Estimates, from a fitted model

For each compound: ML-estimated nanoindentation hardness [GPa]; ML-estimated θ_D [K]
Tl7W6: 2.82 191
chromium diarsenide: 7.1 431
Gd0.63Y0.37Ni3 intermetallic: 4.98 329